rhombohedral Y$_3$Sc$_6$Si$_5$N (R$\bar{3}$m) was studied in ML-r2SCAN, where its estimated bandgap equals 0.00 eV. cubic MnS$_2$ (manganese disulphide) (Pa$\bar{3}$) was studied in ML-r2SCAN, where its shear elastic modulus equals 38.5 GPa. a Cu (001)/CaWO$_4$ (001) stack was studied in ML-r2SCAN+rVV10 with HSE06 band edges, where its E$_c$ − E$_F$ at the interface equals 1.06 eV. orthorhombic TiFe$_3$Mo$_{28}$ (Pmm2) was studied in ML-PBEsol + SOC, where its bulk resistivity at room temperature equals 23.6 micro-ohm cm. Within ML-r2SCAN, trigonal SrCd(SO$_4$)$_2$ (P$\bar{3}$m1) is found to have an electron effective mass of 0.58 m0. crystalline YNbC2 on amorphous ZrO2 with 4.5 O/nm² between them was studied in ML-r2SCAN (remark: a learned potential made the glass), where its unrelaxed interfacial separation energy per unit area equals 3.81 J m⁻². Promethium incorporated on the lithium sublattice (PmLi) in orthorhombic Li$_6$NBr$_3$ (Ibca) was studied in ML-HSE06 (remark: further charges may be stable; 4f levels left out), where its E(0/+) - E$_{VBM}$ equals 3.05 eV. Fluorine incorporated on the selenium sublattice (FSe) in triclinic PdMo$_7$Se$_{16}$ (P1) was studied in ML-DD-RSH-CAM (remark: further charges may be stable), where its E(0/+) - E$_{VBM}$ equals 0.41 eV. Within ML-r2SCAN, the (114) surface of CoY2O4 (I41/a) is found to have a valence band maximum below the vacuum level of 4.27 eV. Within ML-r2SCAN with HSE06 band edges, ZrNi$_3$/c-BN (110) (remark: this method failed a lab check) is found to have an E$_c$ − E$_F$ at the interface of 2.96 eV. triclinic ZrRu$_{15}$Pt$_{40}$ (P1) was studied in ML-r2SCAN, where its bulk modulus B$_0$ equals 279 GPa. Within ML-r2SCAN+rVV10, monoclinic Ba$_2$SrTeO$_6$ (C2/m) is found to have a bulk modulus B$_0$ of 114 GPa. Within ML-r2SCAN, the (111) face of cubic CuMgBe$_2$ (Fm$\bar{3}$m) is found to have an E$_{vac}$ − E$_F$ of 3.57 eV. amorphous N-Si-H (35 at.% Si and 17 at.% H, balance N, 2.571 g/cc) was studied in ML-r2SCAN (remark: a learned potential made the glass), where its static dielectric constant ε$_0$ equals 6.76. The (120) face of orthorhombic Hf$_2$Ta$_3$Ge$_4$ (Pnma) was studied in ML-r2SCAN, where its E$_{vac}$ − E$_F$ equals 4.28 eV. β-Al0.25Ga1.75O3/β-Ga2O3 on β-Al0.5In0.5GaO3(010) was studied in an ML model of a dielectric-dependent hybrid + SOC (remark: this method failed a lab check), where its electron barrier from the first layer into the second layer equals -0.22 eV.